Machine-learning estimates, not calculations

α-quartz SiO2 [P3221], N on O's site next to Zn on Si's site by estimated hybrid DFT (HSE06) (remark: shallow levels aren't counted) -> (-/2-) thermodynamic transition level above the valence band edge 4.54 eV
2H-MoS2 [P63/mmc], interstitial F next to interstitial Ni by ML-estimated hybrid DFT (HSE06) (remark: shallow levels aren't counted) -> (0/-) thermodynamic transition level above the valence band edge 1.09 eV
bixbyite indium(III) oxide [#206], Ca$_{\mathrm{In}}$-Ta$_{\mathrm{In}}$ by ML-hybrid DFT (HSE06) -> complex binding energy ((Ca$_{\mathrm{In}}$-Ta$_{\mathrm{In}}$) (q = +2) from Ca$_{\mathrm{In}}$ (q = 0) + Ta$_{\mathrm{In}}$ (q = +2), isolated defects minus complex) 0.42 eV
diamond cubic silicon, Ag$_{\mathrm{Si}}$-Cu$_{\mathrm{i}}$ by ML-hybrid DFT (HSE06) (remark: shallow levels aren't counted) -> (+/0) thermodynamic transition level below the conduction band edge 0.73 eV
HfZrO4 [Pc], Ba on Zr's site next to La on Zr's site, an ordered alloy by ML-estimated hybrid DFT (HSE06) -> complex binding energy ((Ba$_{\mathrm{Zr}}$-La$_{\mathrm{Zr}}$) (q = -1) from Ba$_{\mathrm{Zr}}$ (q = 0) + La$_{\mathrm{Zr}}$ (q = -1), isolated defects minus complex) 0.2 eV
baddeleyite (zirconium dioxide), Fe$_{\mathrm{Zr}}$-Si$_{\mathrm{Zr}}$ by ML-estimated hybrid DFT (HSE06) -> complex binding energy ((Fe$_{\mathrm{Zr}}$-Si$_{\mathrm{Zr}}$) (q = -3) from Fe$_{\mathrm{Zr}}$ (q = -2) + Si$_{\mathrm{Zr}}$ (q = -1), isolated defects minus complex) 0.06 eV
alpha-calcium fluoride, Sb$_{\mathrm{Ca}}$-V$_{\mathrm{F}}$ by ML-predicted hybrid DFT (HSE06) (remark: shallow levels aren't counted) -> (-/2-) thermodynamic transition level above the valence band edge 7.87 eV
wurtzite zinc(II) oxide, Ga$_{\mathrm{O}}$-Cr$_{\mathrm{i}}$ by ML-estimated hybrid DFT (HSE06) (remark: shallow levels aren't counted) -> (5+/4+) thermodynamic transition level below the conduction band edge 2.44 eV
beta-silicon nitride, Be$_{\mathrm{Si}}$-Sn$_{\mathrm{Si}}$ by ML-predicted hybrid DFT (HSE06) (remark: shallow levels aren't counted) -> (2-/4-) thermodynamic transition level above the valence band edge 5.03 eV
cuprite copper(I) oxide, Na$_{\mathrm{Cu}}$-H$_{\mathrm{i}}$ by ML-predicted hybrid DFT (HSE06) -> complex binding energy ((Na$_{\mathrm{Cu}}$-H$_{\mathrm{i}}$) (q = 0) from Na$_{\mathrm{Cu}}$ (q = 0) + H$_{\mathrm{i}}$ (q = 0), isolated defects minus complex) 0.19 eV
anatase titania, Ni hopping between interstitial positions, triply positive by ML-predicted hybrid DFT (HSE06) -> migration barrier 0.89 eV
HfO2 [Pca21], Cr migration by the interstitial mechanism, polar orthorhombic, charge +2 by estimated DFT (r2SCAN) -> migration barrier 2.64 eV